Compound & Theory & Remark & φ$_{Bn}$ [eV] \\
\hline
TiSi (110) (Pnma)/MgTe (11$\bar{2}$0) (P6$_3$mc) & ML-r2SCAN+rVV10 with HSE06 band edges & this method failed a lab check & 1.4 \\